Machine-learning estimates for known or invented materials

compound; symmetry; theory; transport spin polarization [%]
cubic TaRuVAl; No. 216; ML-r2SCAN; -22